Estimates for ideal, clean interfaces

## Cu (001) on a zinc blende-type SiC (110) substrate
ML-estimated r2SCAN+rVV10 results
remark: this method failed its lab check
work of separation W<sub>sep</sub>: 2.88 J m⁻²

## cubic HoTe (100)/tetragonal La<sub>2</sub>O<sub>2</sub>Te (103) stack
ML-estimated r2SCAN+rVV10 results
remark: this method failed a lab check: work of separation
work of separation W<sub>sep</sub>: 0.97 J m⁻²

## fcc Pt (111)/rhombohedral NaNO<sub>3</sub> (10-11) stack
ML-estimated r2SCAN+rVV10 results
remark: this method failed a lab check: work of separation
work of separation W<sub>sep</sub>: 0.47 J m⁻²

## P63/mmc Na3P(10-10) on R-3c Fe2O3(0001)
ML-estimated r2SCAN+rVV10 results
work of separation W<sub>sep</sub>: 2.25 J m⁻²

## tetragonal Dy<sub>2</sub>O<sub>2</sub>Te (103)/cubic ZnGa<sub>2</sub>O<sub>4</sub> (110) stack
ML-estimated r2SCAN+rVV10 results
work of separation W<sub>sep</sub>: 1.31 J m⁻²

## Pm-3m TiTc(110) on Cmcm Fe3Al2Si4(010)
ML-estimated r2SCAN+rVV10 results
work of separation W<sub>sep</sub>: 3.92 J m⁻²

## hexagonal PtSn (10-10)/triclinic Nb<sub>2</sub>Se<sub>9</sub> (001) stack
ML-estimated r2SCAN+rVV10 results
remark: this method failed a lab check: work of separation
work of separation W<sub>sep</sub>: 0.51 J m⁻²

## hexagonal Ta<sub>2</sub>GaC (0001)/rhombohedral RbDyO<sub>2</sub> (0001) stack
ML-estimated r2SCAN+rVV10 results
remark: this method failed a lab check: work of separation
work of separation W<sub>sep</sub>: 0.46 J m⁻²